Predictions of a model fitted to DFT for known or invented materials (not simulated directly).

formula & symmetry & method & birefringence Δn at long wavelengths \\
\hline
ordered Sc$_{0.75}$Ga$_{0.25}$N & Cmmm & ML-r2SCAN shifted to the HSE06 gap & 0.047 \\
Ge15H13FN2O & C2 & ML-r2SCAN+rVV10 shifted to the HSE06 gap & 0.158 \\
CdNi3B4O10 & P1 & ML-r2SCAN+U shifted to the HSE06 gap & 0.080 \\
AmCs$_3$Sb$_2$O$_6$ & P-3m1 & ML-r2SCAN shifted to the HSE06 gap & 0.058 \\
Ag$_2$NiZnLu$_2$F$_{12}$ & P3 & ML-r2SCAN+U shifted to the HSE06 gap & 0.0112 \\
SnLi$_2$Tl$_3$F$_9$ & P-3m1 & ML-r2SCAN shifted to the HSE06 gap & 0.0041 \\
NiCsBr$_3$ & P6$_3$/mmc & ML-r2SCAN+U+rVV10 shifted to the HSE06 gap & 0.0254 \\
GaAgSrF$_6$ & P-31c & ML-r2SCAN shifted to the HSE06 gap & 0.0139 \\
C$_{15}$H$_{13}$FP$_2$O & C2 & ML-r2SCAN+rVV10 shifted to the HSE06 gap & 0.177 \\
C10H14N8O4Se2 & P21/c & ML-r2SCAN+rVV10 shifted to the HSE06 gap & 0.247 \\
GaLaBa$_3$Se$_6$ & R-3c & ML-r2SCAN+rVV10 shifted to the HSE06 gap & 0.075 \\
HfAl$_2$Sr$_2$O$_7$ & P-42$_1$m & ML-r2SCAN shifted to the HSE06 gap & 0.0142 \\
C$_{12}$H$_{12}$CoN$_8$ & P2$_1$/c & ML-r2SCAN+rVV10 shifted to the HSE06 gap & 0.28 \\
CsSc(SeO4)2 & C2/m & ML-r2SCAN shifted to the HSE06 gap & 0.0252 \\
As$_2$SSe$_2$ & R3m & ML-r2SCAN shifted to the HSE06 gap with spin–orbit coupling & 1.12 \\
RuSb$_{32}$O$_{47}$ & P1 & ML-r2SCAN shifted to the HSE06 gap & 0.062 \\
YLiK$_4$F$_8$ & Pc & ML-r2SCAN shifted to the HSE06 gap & 0.0036 \\
Al$_4$Sr$_4$B$_{12}$S$_{21}$O$_7$ & P-1 & ML-r2SCAN shifted to the HSE06 gap & 0.128 \\
AgIn$_4$Al$_3$PoS$_{10}$ & P6$_3$/m & ML-r2SCAN+rVV10 shifted to the HSE06 gap & 0.064 \\
IrMgCs$_2$H$_6$ & Pm & ML-r2SCAN shifted to the HSE06 gap & 0.216 \\
C$_9$H$_{18}$N$_2$O$_3$S & P2$_1$ & ML-r2SCAN+rVV10 shifted to the HSE06 gap & 0.059 \\
CdK$_2$PH & P2$_1$/m & ML-r2SCAN+rVV10 shifted to the HSE06 gap & 0.35 \\
TaSbO$_5$ & Cc & ML-r2SCAN shifted to the HSE06 gap & 0.093 \\
Pb$_9$ScNp$_3$Sr$_3$Na$_8$S$_{24}$ & P-1 & ML-r2SCAN+rVV10 shifted to the HSE06 gap & 0.128 \\